Predictions of a model fitted to DFT for real and hypothetical materials (not simulated directly).

Crystal & Space group & Case & Theory & Remark & Result \\
\hline
SrBOxNy glass (Sr:B = 77:23, O:N = 30:70) & - & - & ML-r2SCAN+rVV10 & a learned potential made the glass & tensile modulus 41.1 GPa \\
Be (0001) bonded to Si-terminated La2SiO5 (010) (X1 oxyorthosilicate structure) & - & - & ML-r2SCAN+rVV10 with HSE06 band edges & - & Ec − EF at the interface 2.43 eV \\
Mo0.28W0.19Al0.14B0.39 glass & - & - & ML-DFT-r2SCAN & a learned potential made the glass & formation energy E_f -0.06 eV/atom \\
Al2SiO5 & Pnnm & (100) surface & ML-RPBE & - & nitrogen adsorption energy calculated with the RPBE functional 2.31 eV \\
BaAu2SnS4 & C222_1, #20 & Fe at the Sn position & ML-DFT-HSE06 & further charges may be stable & trap level Et − Ev (0/-1) 0.00 eV \\
magnesium difluoride (MgF2) & P4_2/mnm, #136 & Li at the Mg position & ML-r2SCAN with HSE06 band edges & further charges may be stable & trap level Et − Ev (0/-1) 2.75 eV \\
CsKNbOF5 & R-3, #148 & - & ML-r2SCAN+rVV10 & - & formation energy per atom -3.32 eV/atom \\
elemental manganese (Mn) & I-43m, #217 & dilute Au impurity & ML-DFT-r2SCAN & - & ΔH_sol (elemental solute reference) -0.39 eV \\
Hf2Sn5PbAu10 & Fmmm, #69 & - & ML-DFT-r2SCAN & - & predicted energy gap 0.00 eV \\
Y2TiO6 & P2_1/c, #14 & at T = 300 K & ML-DFT-r2SCAN & - & isotopically pure κph 3.6 W m⁻¹ K⁻¹ \\
LiPaUO6 & Pbcn & (110) surface & ML-DFT-r2SCAN & - & surface formation energy 0.76 J m⁻² \\
ZrTiOxNy glass (Zr:Ti = 60:40, O:N = 62:38) & - & - & ML-DFT-r2SCAN & a learned potential made the glass & static dielectric constant 30.8 \\
Au (001) bonded to YTaO4 (−111) (M′-fergusonite structure) & - & - & ML-r2SCAN+rVV10 with HSE06 band edges & - & Ec − EF at the interface 2.30 eV \\
Sr7Mg23Al4Ga2 & C2/m, #12 & - & ML-r2SCAN, quasi-harmonic to first order & - & direction-averaged linear expansion coefficient αL(300 K) computed with the r2SCAN functional 18.4 ×10⁻⁶ K⁻¹ \\
β-Al0.75In0.5Ga0.75O3/β-Al0.25Ga1.75O3 on β-AlGaO3(010) & - & - & an ML model of a dielectric-dependent hybrid + spin-orbit coupling & this method failed a lab check & VBO (β-Al0.75In0.5Ga0.75O3 relative to β-Al0.25Ga1.75O3) 0.09 eV \\
LiIn4Os2H13 & P6_3/mmc, #194 & - & ML-DFT-r2SCAN & - & formation energy per atom -0.09 eV/atom \\
Fddd TiSi2 (010) with a P-1 Te3SeO8 (001) overlayer & - & - & ML-r2SCAN+rVV10 & this method failed a lab check & W_sep 1.49 J m⁻² \\
Sc3Y2ZrIr6 & C2/m, #12 & - & ML-DFT-r2SCAN & - & B0 164 GPa \\
BaIr2Ag2 & P21/m & - & ML-DFT-r2SCAN & - & predicted energy gap 0.00 eV \\
La4MnSb2Au(010) slab & C2/c, #15 & - & ML-DFT-r2SCAN & - & surface formation energy 0.78 J m⁻² \\
Ba8Sr8InGa7Ge8 & C2/m & - & ML-DFT-r2SCAN & - & B0 32.7 GPa \\
La4Bi2PS & Imma & (110) surface & ML-r2SCAN+rVV10 & - & surface formation energy 0.79 J m⁻² \\
Sr5Tl3H & I4/mcm, #140 & - & ML-DFT-HSE06 & - & predicted energy gap 0.00 eV \\
La4Sc5CoAu6 & P4/mmm, #123 & - & ML-DFT-r2SCAN & - & shear modulus G 24.2 GPa \\